ML-r2SCAN gives rhombohedral Pt2Co3Ga13Ta2La2 (R-3m) a least unscreened plasma energy over polarisations of 1.85 eV.
ML-r2SCAN gives MnPd2Al2 (P-1) a least unscreened plasma energy over polarisations of 3.47 eV.
ML-r2SCAN predicts that tetragonal CuZrV2 (P4/mmm) has a least unscreened plasma energy over polarisations of 2.53 eV.
ML-r2SCAN gives rhombohedral Ni4CaGe2 (R-3m) a least unscreened plasma energy over polarisations of 1.96 eV.
ML-r2SCAN+rVV10 predicts that CaDyRh (P2/m) has a least unscreened plasma energy over polarisations of 2.51 eV.
ML-r2SCAN predicts that hexagonal YScMg2 (P6_3/mmc) has a least unscreened plasma energy over polarisations of 2.68 eV.
ML-r2SCAN predicts that monoclinic AlNb2Te4 (C2/m) has a least unscreened plasma energy over polarisations of 1.51 eV.
ML-r2SCAN predicts that V4Mn2Ir3 (P-3m1) has a least unscreened plasma energy over polarisations of 2.64 eV.
ML-r2SCAN predicts that orthorhombic Pt3Sr4C5 (Cmmm) has a least unscreened plasma energy over polarisations of 0.78 eV.
ML-r2SCAN gives tetragonal Sn2Rh2Sr (P4/nmm) a least unscreened plasma energy over polarisations of 2.38 eV.
ML-r2SCAN predicts that monoclinic Cu2CaLa6 (C2/m) has a least unscreened plasma energy over polarisations of 2.11 eV.
ML-r2SCAN+rVV10 gives rhombohedral Bi3Sn2Sc (R3m) a least unscreened plasma energy over polarisations of 1.67 eV.
ML-r2SCAN gives monoclinic Sc2Sn2Ir (P2_1/m) a least unscreened plasma energy over polarisations of 2.38 eV.
ML-r2SCAN+rVV10 gives orthorhombic Gd4SbTe3 (Cmmm) a least unscreened plasma energy over polarisations of 3.64 eV.
ML-r2SCAN gives rhombohedral Au2AgNbY4 (R-3m) a least unscreened plasma energy over polarisations of 3.18 eV.
ML-r2SCAN gives tetragonal Sn2AgRuSr (P4/nmm) a least unscreened plasma energy over polarisations of 3.19 eV.
ML-r2SCAN gives hexagonal Ca2Ga3CoSc3 (P-62m) a least unscreened plasma energy over polarisations of 1.82 eV.
ML-r2SCAN predicts that orthorhombic RhYbB4 (Pbam) has a least unscreened plasma energy over polarisations of 1.72 eV.
ML-r2SCAN gives orthorhombic AlGa4Zn5 (Pmmn) a least unscreened plasma energy over polarisations of 5.97 eV.
ML-r2SCAN gives hexagonal Fe7Ni12In2 (P-6) a least unscreened plasma energy over polarisations of 4.49 eV.
ML-r2SCAN predicts that La3Al6As3Pd4Rh2 (Pm) has a least unscreened plasma energy over polarisations of 1.96 eV.
ML-r2SCAN predicts that Mg4Zr5ZnGePt3 (P63/mcm) has a least unscreened plasma energy over polarisations of 2.09 eV.
ML-r2SCAN predicts that rhombohedral AlCu2PtCd4 (R-3m) has a least unscreened plasma energy over polarisations of 6.41 eV.
ML-r2SCAN gives orthorhombic Rh3BaGeAs (Cmcm) a least unscreened plasma energy over polarisations of 1.99 eV.
ML-r2SCAN predicts that orthorhombic NbTi (Pnma) has a least unscreened plasma energy over polarisations of 3.21 eV.
ML-r2SCAN predicts that rhombohedral Pb4Ir3 (R-3m) has a least unscreened plasma energy over polarisations of 3.07 eV.
ML-r2SCAN predicts that rhombohedral Rh4Ag27Ni2Zr3 (R3m) has a least unscreened plasma energy over polarisations of 2.83 eV.
ML-r2SCAN predicts that hexagonal ScIn3B20Pt12 (P6_3/m) has a least unscreened plasma energy over polarisations of 1.81 eV.
ML-r2SCAN predicts that Sr2MgAl2 (P4/mbm) has a least unscreened plasma energy over polarisations of 3.29 eV.
ML-r2SCAN predicts that tetragonal Sr2BeB4Ir2Rh (I-4m2) has a least unscreened plasma energy over polarisations of 2.12 eV.
ML-r2SCAN predicts that rhombohedral Sn2Ru3S2 (R-3m) has a least unscreened plasma energy over polarisations of 1.66 eV.
ML-r2SCAN+rVV10 predicts that monoclinic Sn6Ga6Nb5Sb5S17 (C2/m) has a least unscreened plasma energy over polarisations of 0.34 eV.